Neural-network predictions for materials that may not exist (not simulated directly).

With ML-r2SCAN meta-GGA, we obtain for the ScGa$_{3}$–ZnO(000$\bar{1}$) interface an interface energy of -4.0 J/m². With ML-r2SCAN meta-GGA, we obtain for tetragonal Mg$_{5}$InBr$_{4}$ (space group P4/mmm) a bulk modulus of 30 GPa. Calculations on monoclinic C$_{8}$H$_{2}$CdCl$_{2}$O$_{4}$ (space group P2$_{1}$/c) with ML-r2SCAN meta-GGA yield a mean linear thermal expansion at 300 K of 17 ppm/K. Calculations on Fm-3m Pt(100) on F-43m AlAs(110) with ML-r2SCAN+rVV10 with HSE06 band edges (remark: this method failed a lab check) yield an electron barrier of 0.9 eV. Calculations on orthorhombic Sr$_{2}$CuCoO$_{5}$ (space group Cmc2$_{1}$) with ML-r2SCAN meta-GGA yield a mean electron mass of 4 m_e. Calculations on the InAs$_{0.3125}$P$_{0.6875}$/In$_{0.5}$Al$_{0.5}$As$_{0.0625}$P$_{0.9375}$ heterojunction on a (001) GaAs substrate with ML-HSE06 + SOC (remark: this method failed a lab check) yield an electron barrier from the first layer into the second of 0.5 eV. Calculations on amorphous Ge41Ga14Te45 with ML-r2SCAN+D3 (remark: a learned potential made the glass) yield a formation energy of 0.0 eV/atom. With ML-r2SCAN+rVV10, quasi-harmonic to first order, we obtain for SeTe (space group R3m) a mean linear thermal expansion at 300 K by r2SCAN of 19 10⁻⁶/K. With ML-r2SCAN+rVV10, we obtain for Cr(110) on MgO(110) (rock salt structure) (remark: this method failed a lab check) a work of separation of 2.5 J/m². Calculations on the In$_{0.6875}$Ga$_{0.3125}$As/MgS$_{0.0625}$Se$_{0.9375}$ heterojunction on a (110) InP substrate with ML-HSE06 + SOC (remark: this method failed a lab check) yield a hole barrier from the first layer into the second of 1.9 eV. With ML-r2SCAN meta-GGA, we obtain for the Pt$_{2}$Si–4H-SiC(000$\bar{1}$) interface an interface energy of 1.3 J/m². With ML-r2SCAN meta-GGA, we obtain for the ScB$_{12}$–GaAs(110) interface an interface energy of 1.6 J/m². Calculations on a neutral Ce vacancy in Ba4SrCeSb2O12 (space group Pnma) (Ce-rich) with ML-r2SCAN meta-GGA yield a defect formation energy of 15.1 eV. Calculations on 53SiO$_{2}$–36.5MgO–10.5Al$_{2}$O$_{3}$ glass (mol%) with ML-HSE06 hybrid DFT (remark: a learned potential made the glass) yield a predicted gap with tail states of 5.4 eV. Calculations on orthorhombic Pd$_{4}$Al (space group Cmmm) with ML-r2SCAN meta-GGA yield a predicted band gap of 0.0 eV. With ML-r2SCAN+rVV10, we obtain for monoclinic MnSb$_{4}$Se$_{7}$ (space group Cm) a shear modulus of 18 GPa. Calculations on Al(111) [Fm$\bar{3}$m] with a ZrTe(11$\bar{2}$0) [P$\bar{6}$m2] overlayer with ML-r2SCAN+rVV10 (remark: this method failed a lab check) yield a work of separation of 1.5 J/m². With ML-r2SCAN+rVV10, we obtain for the orthorhombic perovskite-structured CaTiO$_{3}$(100)–NiAl(110) interface (remark: this method failed a lab check) a work of separation of 1.1 J/m². Calculations on BaLa3Mn4O10 (space group Pm) with ML-r2SCAN meta-GGA yield an energy of formation of -2.9 eV/atom. With ML-r2SCAN+rVV10, we obtain for amorphous Sb25Ga12Se58Te5 (remark: a learned potential made the glass) a formation energy of -0.3 eV/atom. With ML-r2SCAN meta-GGA, we obtain for tetragonal SrMgZn(101) (space group P4/nmm) an adsorption energy of OOH by r2SCAN of 1.4 eV. Calculations on MnV7Ge4S24 (space group P4/nmm) with ML-r2SCAN+rVV10 yield a bulk modulus of 33 GPa. With ML-r2SCAN meta-GGA, we obtain for hexagonal Ba3NdRu2O9 (space group P6_3/mmc, hexagonal) a mean electron mass of 5 m_e. With ML-r2SCAN+rVV10, we obtain for amorphous Sr47Ge38Zr15 oxide (remark: a learned potential made the glass) a Young's modulus of 66 GPa. Calculations on orthorhombic Ba$_{4}$CdIr$_{2}$O$_{10}$ (space group Cmc2$_{1}$) with ML-r2SCAN meta-GGA yield a hole mass of 12 m_e. Calculations on the (20-1) surface of ZnSnAsP (space group Cc) with ML-r2SCAN meta-GGA yield a surface energy of 0.8 J/m2. With ML-r2SCAN meta-GGA, we obtain for (Pa,Lu)O$_{x}$-inserted amorphous SiO$_{2}$/HfO$_{2}$ at a cation dose of 10.9×10¹⁴ cm⁻² (50% Pa, 50% Lu) (remark: a learned potential made the glass; this method failed a lab check; the HfO2 is largely crystalline) a threshold shift of -0.09 V. With ML-r2SCAN+rVV10, we obtain for monoclinic TlF$_{3}$ (thallium(III) fluoride) (space group C2/m) a mean electron mass of 0.4 m_e. With ML-r2SCAN meta-GGA, we obtain for cubic LaOs$_{4}$P$_{12}$ (space group Im$\bar{3}$) a plasma frequency of 1.7 eV. Calculations on the O$_{\mathrm{i}}$ defect in tetragonal Pb$_{4}$Zr$_{3}$PdO$_{12}$ (space group I4mm) with an ML model of the study of a defect (r2SCAN, against HSE06's band edges) (remark: further charges may be stable) yield a defect's formation energy in mid-gap, under the growth that favours it of 1.2 eV. Calculations on Sn5As6 (space group P-3m1) with ML-HSE06 hybrid DFT yield a predicted band gap of 0.0 eV. Calculations on monoclinic Sn(AsSe$_{4}$)Cl(110) (space group C2/c) with ML-r2SCAN meta-GGA yield an ionization energy of 6.3 eV.